{"formula": "MgHgSn2As4", "sg": "I-4", "case": "Al atom occupying a Sn lattice site", "xc": "ML-r2SCAN+rVV10 with HSE06 band edges", "remark": "further charges may be stable", "trap level E_t − E_v (0/+) [eV]": 0.01}
{"formula": "cubic ZrW2O8", "sg": "P213", "case": "H interstitial defect", "xc": "ML-HSE06 hybrid DFT", "remark": "further charges may be stable", "trap level E_t − E_v (0/+) [eV]": 4.02}
{"formula": "RaTi2O5", "sg": "Cmce", "case": "interstitial Ra", "xc": "ML-HSE06 hybrid DFT", "remark": "further charges may be stable", "trap level E_t − E_v (0/+) [eV]": 3.77}
{"formula": "AgCd2ScO4", "sg": "I-42m", "case": "In on Cd's site", "xc": "ML-r2SCAN with HSE06 band edges", "remark": "further charges may be stable", "trap level E_t − E_v (0/+) [eV]": 1.46}
{"formula": "Ac2WO6", "sg": "P212121", "case": "interstitial H", "xc": "ML-DD-RSH-CAM", "remark": "further charges may be stable", "trap level E_t − E_v (0/+) [eV]": 4.56}
{"formula": "KNaCuP", "sg": "P21/m", "case": "S atom occupying a P lattice site", "xc": "ML-r2SCAN with HSE06 band edges", "remark": "further charges may be stable", "trap level E_t − E_v (0/+) [eV]": 1.41}
{"formula": "Hf2ON2", "sg": "I4/mmm", "case": "Cl atom occupying an O lattice site", "xc": "ML-DD-RSH-CAM", "remark": "further charges may be stable", "trap level E_t − E_v (0/+) [eV]": 3.67}
{"formula": "Ba2TaO5", "sg": "P1", "case": "O vacancy", "xc": "ML-HSE06 hybrid DFT", "remark": "further charges may be stable", "trap level E_t − E_v (0/+) [eV]": 1.49}
{"formula": "KSc(CO3)2", "sg": "I-42d", "case": "Sc-site vacancy", "xc": "ML-r2SCAN with HSE06 band edges", "remark": "further charges may be stable", "trap level E_t − E_v (0/+) [eV]": 1.15}
{"formula": "MgZnO2", "sg": "P3m1", "case": "Ca on Zn's site", "xc": "ML-DD-RSH-CAM", "remark": "further charges may be stable", "trap level E_t − E_v (0/+) [eV]": 1.27}
{"formula": "Na3Ca3AlP4", "sg": "P63mc", "case": "Al vacancy", "xc": "ML-HSE06 hybrid DFT", "remark": "further charges may be stable", "trap level E_t − E_v (0/+) [eV]": 0.76}
{"formula": "MgSe", "sg": "P63mc", "case": "Mg self-interstitial", "xc": "ML-HSE06 hybrid DFT", "remark": "further charges may be stable", "trap level E_t − E_v (0/+) [eV]": 3.35}
{"formula": "Ca2LaNbO6", "sg": "Pc", "case": "F on O's site", "xc": "ML-r2SCAN with HSE06 band edges", "remark": "further charges may be stable", "trap level E_t − E_v (0/+) [eV]": 4.31}
{"formula": "orthorhombic perovskite BaHfS3", "case": "S-site vacancy", "xc": "ML-r2SCAN with HSE06 band edges", "remark": "further charges may be stable", "trap level E_t − E_v (0/+) [eV]": 2.03}
{"formula": "Ca2PdO4", "sg": "Pbam", "case": "Fe atom occupying a Ca lattice site", "xc": "ML-r2SCAN with HSE06 band edges", "remark": "further charges may be stable", "trap level E_t − E_v (0/+) [eV]": 1.43}
{"formula": "PtGeO4", "sg": "P2/c", "case": "O-site vacancy", "xc": "ML-r2SCAN with HSE06 band edges", "remark": "further charges may be stable", "trap level E_t − E_v (0/+) [eV]": 1.00}
{"formula": "Mg2GaSbN4", "sg": "Pmn21", "case": "Te atom occupying a Sb lattice site", "xc": "ML-r2SCAN with HSE06 band edges", "remark": "further charges may be stable", "trap level E_t − E_v (0/+) [eV]": 2.57}
{"formula": "Ba2Ta2O7", "sg": "Cmc21", "case": "H interstitial defect", "xc": "ML-r2SCAN with HSE06 band edges", "remark": "further charges may be stable", "trap level E_t − E_v (0/+) [eV]": 4.05}
{"formula": "Li4Ta3NbO12", "sg": "R3", "case": "Co atom occupying a Li lattice site", "xc": "ML-DD-RSH-CAM", "remark": "further charges may be stable", "trap level E_t − E_v (0/+) [eV]": 5.58}
{"formula": "AgMgInSe3", "sg": "C222", "case": "Ag self-interstitial", "xc": "ML-DD-RSH-CAM", "remark": "further charges may be stable", "trap level E_t − E_v (0/+) [eV]": 2.08}
{"formula": "AgP15", "sg": "P-1", "case": "Sb atom occupying a P lattice site", "xc": "ML-HSE06 hybrid DFT", "remark": "further charges may be stable", "trap level E_t − E_v (0/+) [eV]": 0.08}
{"formula": "GeB7Sb2H9C", "sg": "P4/mmm", "case": "C-site vacancy", "xc": "ML-HSE06 hybrid DFT", "remark": "further charges may be stable", "trap level E_t − E_v (0/+) [eV]": 0.38}
{"formula": "Mg2InPN4", "sg": "Pmn21", "case": "Ho atom occupying an In lattice site", "xc": "ML-r2SCAN with HSE06 band edges", "remark": "further charges may be stable; 4f levels left out", "trap level E_t − E_v (0/+) [eV]": 0.10}
{"formula": "KTcO4", "sg": "I41/a", "case": "Re atom occupying a Tc lattice site", "xc": "ML-HSE06 hybrid DFT", "remark": "further charges may be stable", "trap level E_t − E_v (0/+) [eV]": 1.86}